# Neural-network predictions for possibly hypothetical materials (not simulated directly)

Within ML-r²SCAN, Mg in Ta at 400 K is found to have a ΔG_seg (bulk → GB) of -0.64 eV.
Au5Pt (Cmmm, No. 65) was studied in ML-r²SCAN, where its ħω_p equals 6.98 eV.
Within ML-HSE06 on a learned potential's paths, magnesium diffusion via vacancies in PtMg6O8 (Fm-3m, No. 225) (ion charge: 2, path: the easiest) is found to have a diffusion barrier of 0.84 eV.
Fm-3m MgO(100) on P-4m2 CdZnTe2(100) [zincblende (110)] was studied in ML-r2SCAN+rVV10 with HSE06 band edges, where its valence band discontinuity ΔE_v (positive if higher in MgO) equals -1.21 eV.
Within ML-r2SCAN+rVV10, GdNbO4(110) [C2/c] grown on PbZrO3(001) [Pbam] (remark: this method failed a lab check) is found to have a work of separation of 1.85 J/m2.
Pd2NiF8 (P42/mmc, No. 131) was studied in ML-r2SCAN+U, where its enthalpy of formation equals -1.58 eV per atom.
Within ML-r²SCAN, W2HfTa (F-43m, No. 216) is found to have a ħω_p of 7.46 eV.
Mg8LaSr3 (Imma, No. 74) was studied in ML-r²SCAN, where its ħω_p equals 3.02 eV.
Within ML-HSE06, the (10-1) surface of FeSb3P3Br9O10 (P21) (from the bulk band edges) is found to have an ionization potential (IP) of 7.53 eV.
Within ML-r2SCAN+rVV10, Sn7CdTe8 (R3m, No. 160) is found to have an enthalpy of formation of -0.28 eV per atom.
TiS2(0001) [P-3m1] with a Hf5Te4(100) [I4/m] overlayer was studied in ML-r2SCAN+rVV10 with HSE06 band edges (remark: this method failed a lab check), where its electron barrier height equals 0.28 eV.
Within ML-r2SCAN+rVV10, Cmcm Hf3AlN(010) on P6/mmm SrPd5(0001) (remark: this method failed a lab check) is found to have a work of separation of 5.76 J/m2.
Within ML-r2SCAN+rVV10 with HSE06 band edges, P63/mmc Zr(0001) on Cmcm InI(111) (remark: this method failed a lab check) is found to have an electron barrier height of 0.59 eV.
crystalline PdNi/amorphous HfSiO4 was studied in ML-r²SCAN (remark: a learned potential made the glass; this method failed a lab check), where its gate electrode EWF equals 5.11 eV.
amorphous B47Si27Ca26 oxynitride with 28% N was studied in ML-r2SCAN+rVV10 (remark: a learned potential made the glass), where its mass density ρ_m equals 2.50 g cm⁻³.
Na6AsPS8 (I-43m, No. 217) was studied in ML-r²SCAN, where its effective mass (holes) equals 2.74 m0.